monolayer PdSe2 on Cd(10-10); ML-r2SCAN+rVV10 with HSE06 band edges (remark: this method failed a lab check); n-type Schottky barrier 0.66 eV
ZrSiTe–ML Sb₂Te₃ interface; ML-r2SCAN+rVV10 with HSE06 band edges (remark: this method failed a lab check); n-type Schottky barrier 0.39 eV
Td-WTe₂–ML α-In₂Se₃ (octahedral In down) interface; ML-r2SCAN+rVV10 with HSE06 band edges (remark: this method failed a lab check); n-type Schottky barrier -0.20 eV
Rh(100)–ML phosphorene interface; ML-r2SCAN+rVV10 with HSE06 band edges (remark: this method failed a lab check); n-type Schottky barrier 0.38 eV